Surrogate-model predictions

crystal; theory; remark; work of separation [J/m²]
film of TiSi2(111) (Fddd) on HfN(100) (Fm-3m); estimated r²SCAN+rVV10; -; 2.04
film of Ta4AlC3(0001) (P63/mmc) on Y5Ge3(0001) (P63/mcm); estimated r²SCAN+rVV10; -; 3.29
film of Os(0001) on CaO(110); estimated r²SCAN+rVV10; this method failed a lab check: a work of adhesion's change between two substrates; 1.55
film of Cu2ZnSiTe4(110) (I-42m) on LaYO3(001) (Pnma); estimated r²SCAN+rVV10; -; 0.91
film of Fe(100) (Im-3m) on Zn2PN3(100) (Cmc21); estimated r²SCAN+rVV10; this method failed a lab check: work of separation; 1.65
P6/mmm VB2(10-11) on Fm-3m Rb2O(111); estimated r²SCAN+rVV10; this method failed a lab check: work of separation; 0.63
film of Cr3Si(110) (Pm-3n) on Mg(10-11) (P63/mmc); estimated r²SCAN+rVV10; -; 2.86
film of CuAl(001) (C2/m) on HfIr3(100) (Pm-3m); estimated r²SCAN+rVV10; -; 6.06
film of Mo(100) (Im-3m) on NbB(010) (Cmcm); estimated r²SCAN+rVV10; -; 7.42
film of ZrB2(11-20) (P6/mmm) on ScSb(100) (Fm-3m); estimated r²SCAN+rVV10; -; 2.06
I-42m Ag2BaGeS4(110) on R-3m NaLuS2(10-14); estimated r²SCAN+rVV10; -; 0.64
film of Cu3NbSe4(100) (P-43m) on Al2O3(100) (C2/m); estimated r²SCAN+rVV10; -; 0.56